Machine-learning estimates, not calculations

Formula; Space group; Case; Functional; Result
monoclinic ZrO2; P21/c; Na on Zr's site next to interstitial vanadium (V, which isn't a vacancy); surrogate HSE06; pairing energy (Fermi level at the conduction band minimum, energy cost of separating the pair) 0.13 eV
alpha-Al2O3; R-3c, rhombohedral; (Be_Al–Hf_Al) defect complex; surrogate HSE06; pairing energy (Fermi level at the valence band maximum, energy cost of separating the pair) -0.32 eV
h-BN; P63/mmc; interstitial C next to interstitial Cr; ML-HSE06; pairing energy (Fermi level at the conduction band minimum, energy cost of separating the pair) 2.6 eV
monoclinic HfO2; P21/c, monoclinic; (Fe_Hf–Lu_Hf) defect complex; surrogate HSE06; pairing energy ((Fe_Hf-Lu_Hf)′′ from Fe_Hf′ + Lu_Hf′, energy cost of separating the pair) -0.14 eV
4H-SiC; -; substitutional hafnium impurity at the silicon site paired with a substitutional vanadium impurity at the silicon site; ML-predicted HSE06; pairing energy (Fermi level at the valence band maximum, energy cost of separating the pair) 0.25 eV
alpha-quartz SiO2; P3221; C on Si's site next to interstitial Si; surrogate HSE06; pairing energy ((C_Si-Si_i)′′ from C_Si^{×} + Si_i′ + e⁻, energy cost of separating the pair) 3.31 eV
wurtzite GaN; P63mc, hexagonal; (Cd_Ga–Re_Ga) defect complex; ML-estimated HSE06; pairing energy (neutral pair from neutral constituents, energy cost of separating the pair) 2.77 eV
monoclinic Ga2O3; -; (Cd_Ga–Ta_Ga) defect complex; ML-predicted HSE06; pairing energy ((Cd_Ga-Ta_Ga)^{•} from Cd_Ga′ + Ta_Ga^{••}, energy cost of separating the pair) 1 eV
Si-I; -; (C_i–Li_i) defect complex; estimated HSE06; pairing energy ((C_i-Li_i)^{•} from C_i^{×} + Li_i^{•}, energy cost of separating the pair) 0.71 eV